Estimated by a model fitted to DFT

Q: What does ML-r2SCAN+rVV10 give for SiC2N4 (100) (Pn-3m) with a PtSn2 (110) (Fm-3m) overlayer (remark: this method failed a lab check: work of separation)?
A: The ideal work of separation (W_sep) is 0.59 J m-2.

Q: What does ML-r2SCAN+rVV10 give for BaAg5 (11-21) (P6/mmm) with a SmRh (100) (Pm-3m) overlayer?
A: The ideal work of separation (W_sep) is 2.49 J m-2.